Surrogate-model predictions

* Pm-3m LuPd(110) on Fm-3m Ir2P(110): ML-predicted r2SCAN+rVV10 work of separation 3.7 J/m²
* P21/c Pb2O3(100) on F-43m CdTe(110): ML-predicted r2SCAN+rVV10 work of separation 0.5 J/m²
* Cmcm Pd3S (001)/P-3m1 SnS2 (0001) interface: ML-predicted r2SCAN+rVV10 (remark: this method failed a lab check: work of separation) work of separation 1.1 J/m²
* Sn (100) on top of LaInO3 (010) (orthorhombic perovskite type): ML-predicted r2SCAN+rVV10 (remark: this method failed a lab check: a work of adhesion's change between two substrates) work of separation 1.7 J/m²
* Pm-3m TbMg (111)/P6_222 NbSi2 (0001) interface: ML-predicted r2SCAN+rVV10 work of separation 2.6 J/m²
* Pm-3n V3Si (110)/P4_2/mnm ZnF2 (110) interface: ML-predicted r2SCAN+rVV10 (remark: this method failed a lab check: work of separation) work of separation 1.9 J/m²
* P-3m1 PtS2 (0001)/Pnma Cd2GeAs4 (100) interface: ML-predicted r2SCAN+rVV10 work of separation 0.4 J/m²
* Fm-3m NaCl (110)/I-4 Cu2ZnSnSe4 (100) interface: ML-predicted r2SCAN+rVV10 work of separation 0.3 J/m²
* Pm-3m Sc3InN (100)/F-43m YNiBi (100) interface: ML-predicted r2SCAN+rVV10 (remark: this method failed a lab check: work of separation) work of separation 2.5 J/m²
* P-6m2 TaN (10-10)/Pbcm CaNb2O4 (010) interface: ML-predicted r2SCAN+rVV10 (remark: this method failed a lab check: work of separation) work of separation 1.5 J/m²
* Pm-3m ScPt (111)/F-43m GaAs (111)B interface: ML-predicted r2SCAN+rVV10 (remark: this method failed a lab check: work of separation) work of separation 2.2 J/m²
* Pm-3m ScAl3 (110)/Imma Zn2SnO4 (001) [spinel (100)] interface: ML-predicted r2SCAN+rVV10 (remark: this method failed a lab check: work of separation) work of separation 2.5 J/m²
* Pm-3m YbIn (100)/P-62m Pd2Ge (11-21) interface: ML-predicted r2SCAN+rVV10 work of separation 2.6 J/m²
* Pm-3m MgAu (110)/P4_2/mnm GeO2 (100) interface: ML-predicted r2SCAN+rVV10 (remark: this method failed a lab check: work of separation) work of separation 1.2 J/m²
* R-3 CaPtF6 (01-12)/P6_3mc ZnO (11-20) interface: ML-predicted r2SCAN+rVV10 work of separation 1 J/m²
* Im-3m Na (100)/I4/mmm TiH2 (101) interface: ML-predicted r2SCAN+rVV10 work of separation 0.7 J/m²
* Fm-3m Co2MnSi (110)/P4/mmm FePt (101) interface: ML-predicted r2SCAN+rVV10 work of separation 4 J/m²
* P6_3/mmc Ru (0001)/P6_3/mmc Ti2AlN (0001) interface: ML-predicted r2SCAN+rVV10 work of separation 5.8 J/m²
* P-6m2 WN (10-12)/P6_3mc ZnO (11-20) interface: ML-predicted r2SCAN+rVV10 (remark: this method failed a lab check: work of separation) work of separation 2.7 J/m²
* I41/amd Zr9S2(001) on I4/m Nb4N5(001): ML-predicted r2SCAN+rVV10 work of separation 3.5 J/m²
* Pnma SrSnO3 (101)/Cmcm Sr3Sn2O7 (100) interface: ML-predicted r2SCAN+rVV10 work of separation 2.9 J/m²
* P-31m Ta2N (11-2-1)/Pm-3m VIr3 (111) interface: ML-predicted r2SCAN+rVV10 work of separation 4.9 J/m²
* Fm-3m Ir (111)/I4/mmm Ba2PbO4 (110) interface: ML-predicted r2SCAN+rVV10 (remark: this method failed a lab check: work of separation) work of separation 2 J/m²
* Pm-3m MgAg (110)/Cmcm Zr3AlN (010) interface: ML-predicted r2SCAN+rVV10 work of separation 2.8 J/m²
* Pm-3m BaNbO3 (100)/Pm-3m VIr3 (100) interface: ML-predicted r2SCAN+rVV10 work of separation 3.1 J/m²
* Ccce AuSn4 (001)/Pbcn V2C (010) interface: ML-predicted r2SCAN+rVV10 work of separation 2.7 J/m²
* I4/mcm Ta2B(211) on Fm-3m MgO(100): ML-predicted r2SCAN+rVV10 (remark: this method failed a lab check: work of separation) work of separation 0.9 J/m²
* I4/m Ti5Te4 (100)/P-6m2 TaN (11-20) interface: ML-predicted r2SCAN+rVV10 work of separation 1.6 J/m²
* Fm-3m Al (100)/P-3m1 Ag2BaS2 (0001) interface: ML-predicted r2SCAN+rVV10 (remark: this method failed a lab check: work of separation) work of separation 1.2 J/m²
* P6_3/mmc CrSb (10-10)/Pnma Co2Si (101) interface: ML-predicted r2SCAN+rVV10 work of separation 2.8 J/m²
* F-43m BAs (111)B/P6_3/mmc WSe2 (0001) interface: ML-predicted r2SCAN+rVV10 work of separation 0.4 J/m²
* Pm-3m NiAl (110)/I4_1/amd YSi2 (001) interface: ML-predicted r2SCAN+rVV10 work of separation 2.5 J/m²